Machine-learning estimates, not calculations

Formula; Method; Remark; Work of separation [J/m²]
hexagonal Sc5Ge3(10-10) on top of cubic Ba2MgWO6(110); ML-estimated r2SCAN+rVV10; this method failed a lab check: work of separation; 2.13
rhombohedral As(0001) on top of orthorhombic InGaN2(010) [wurtzite (10-10)]; ML-estimated r2SCAN+rVV10; this method failed a lab check: work of separation; 1.06
SiC(111)B [F-43m] on top of orthorhombic KCuO2(010); ML-estimated r2SCAN+rVV10; -; 1.04
tetragonal LuPO4(110) on top of cubic KH(100); ML-estimated r2SCAN+rVV10; -; 0.32
hexagonal NbB2(10-11) on top of hexagonal TaSi2(0001); ML-estimated r2SCAN+rVV10; -; 3.52
Pm-3m SrTiO3(110) on Fd-3m Si(100); ML-estimated r2SCAN+rVV10; -; 1.99
hexagonal ZnO(11-20) on top of orthorhombic BaAu2P4(001); ML-estimated r2SCAN+rVV10; -; 1.09
film of Sn(100) on Pd-terminated PdCoO2(0001); ML-estimated r2SCAN+rVV10; this method has passed no lab check, and failed one on pairs that react; 3.87
Pm-3m ErMg(110) on Pm-3m Sc3InN(100); ML-estimated r2SCAN+rVV10; -; 2.16
P63/mcm Nb5N6(10-10) on P21/c Pd7Se2(10-1); ML-estimated r2SCAN+rVV10; -; 3.13
tetragonal Ta5Ge3(110) on top of tetragonal CuMnAs(100); ML-estimated r2SCAN+rVV10; -; 3.08
film of Al3Sc(111) on ReO3(110); ML-estimated r2SCAN+rVV10; this method has passed no lab check, and failed one on pairs that react; 2.01